Estimated by a model fitted to DFT

According to ML-predicted hybrid DFT (HSE06), interstitial Fe next to interstitial Fe in HfO2 (Pca21) (remark: shallow levels aren't counted) has a transition level above valence band (-2/-4) of 5.69 eV.

According to ML-predicted hybrid DFT (HSE06), a nitrogen–cobalt defect pair (NC–CoSi) in 4H-silicon carbide (#186) has a binding energy (positive if they attract) (Co_Si(0) + N_C(+1) → Co_Si–N_C(+1)) of 0.46 eV.

At the ML-estimated hybrid DFT (HSE06) level, Cu on Al's site next to interstitial F in alpha-Al2O3 (R-3c) shows a binding energy (positive if they attract) (Cu_Al(-1) + F_i(-1) → Cu_Al–F_i(-2)) of 0.15 eV.